Predictions of a model fitted to DFT for materials that may not exist (not calculations).

We ran ML-r2SCAN on Mn and S on each other's sites in MnS2 in Pa-3 (charge: 0) and found that its total energy change on exchanging the positions of two nearby atoms is 4.7 eV.

When Si/Nb site exchange in Nb₆Si₃Ge₃N₂ in Cmcm (charge: 0) is calculated with ML-r2SCAN, the total energy change on exchanging the positions of two nearby atoms is 3.5 eV.

We ran ML-r2SCAN on In/Ga site exchange in In₅Ga₆ in C2/m (charge: 0) and found that its total energy change on exchanging the positions of two nearby atoms is 0.1 eV.

We ran ML-r²SCAN+rVV10 on Cd and B on each other's sites in CdBSbS in R3m (charge: 0) and found that its total energy change on exchanging the positions of two nearby atoms is 2.6 eV.

We ran ML-r2SCAN on Ag/Mg site exchange in MgZn₈InAg₈ in R-3m (charge: 0) and found that its total energy change on exchanging the positions of two nearby atoms is -0.1 eV.

When Zr/Nb site exchange in Zr₅NbC₆ in C2/m (charge: 0) is calculated with ML-r2SCAN, the total energy change on exchanging the positions of two nearby atoms is 0.0 eV.

We ran ML-r²SCAN+rVV10 on P/Ge site exchange in Hg₂SnGeP₄ in I-4 (charge: 0) and found that its total energy change on exchanging the positions of two nearby atoms is 0.8 eV.

When Ga/Al site exchange in LaAl₂Ga₂ in P4/nmm (charge: 0) is calculated with ML-r2SCAN, the total energy change on exchanging the positions of two nearby atoms is 0.1 eV.

When Si/Mg site exchange in cubic magnesium silicide (charge: 0) is calculated with ML-r2SCAN, the total energy change on exchanging the positions of two nearby atoms is 3.6 eV.

When Ta/C site exchange in Ta₇CuC₈ in Fm-3m (charge: 0) is calculated with ML-r2SCAN, the total energy change on exchanging the positions of two nearby atoms is 9.0 eV.

When Al and Si on each other's sites in Al3Fe4Co4Si3B2 in P321 (charge: 0) is calculated with ML-r2SCAN, the total energy change on exchanging the positions of two nearby atoms is 0.0 eV.

When Cd and Ta on each other's sites in Cd2Ta2O7 in Fd-3m (charge: 0) is calculated with ML-r2SCAN, the total energy change on exchanging the positions of two nearby atoms is 2.1 eV.

We ran ML-r2SCAN on As/Ga site exchange in Ge₁₁Ga₁₈As₃ in P1 (charge: 0) and found that its total energy change on exchanging the positions of two nearby atoms is 1.4 eV.

When In/Au site exchange in LaAuIn₅ in P4/mmm (charge: 0) is calculated with ML-r2SCAN, the total energy change on exchanging the positions of two nearby atoms is 0.9 eV.

When Zn/Ge site exchange in LiZnGe in P-6m2 (charge: 0) is calculated with ML-r2SCAN, the total energy change on exchanging the positions of two nearby atoms is 0.5 eV.

When As and In on each other's sites in In8As7P in F-43m (charge: 0) is calculated with ML-r2SCAN, the total energy change on exchanging the positions of two nearby atoms is 2.7 eV.

When Zn and Ti on each other's sites in CaZn3Ti4O12 in Im-3 (charge: 0) is calculated with ML-r2SCAN, the total energy change on exchanging the positions of two nearby atoms is 0.8 eV.

We ran ML-r2SCAN on N/In site exchange in cubic indium(III) nitride (charge: 0) and found that its total energy change on exchanging the positions of two nearby atoms is 7.9 eV.

We ran ML-r2SCAN on Zn/Al site exchange in CaZn₇Al₅ in Imm2 (charge: 0) and found that its total energy change on exchanging the positions of two nearby atoms is 0.0 eV.

We ran ML-r2SCAN on Bi/As site exchange in PrBiAs₆O₁₂ in I4/mcm (charge: 0) and found that its total energy change on exchanging the positions of two nearby atoms is 0.8 eV.

When Sm/Ho site exchange in K₄Ho₃SmTe₈ in R-3m (charge: 0) is calculated with ML-r²SCAN+rVV10, the total energy change on exchanging the positions of two nearby atoms is -0.1 eV.

When F/Sr site exchange in Ba₂SrCa₆F₁₈ in P-4 (charge: 0) is calculated with ML-r²SCAN+rVV10, the total energy change on exchanging the positions of two nearby atoms is 4.4 eV.

When In/Nb site exchange in Ba₃NbZn₆In₈Ag₂₇ in P2₁/m (charge: 0) is calculated with ML-r2SCAN, the total energy change on exchanging the positions of two nearby atoms is 0.4 eV.

We ran ML-r²SCAN+U on Se/Ni site exchange in nickel selenate in C2/m (charge: 0) and found that its total energy change on exchanging the positions of two nearby atoms is 4.5 eV.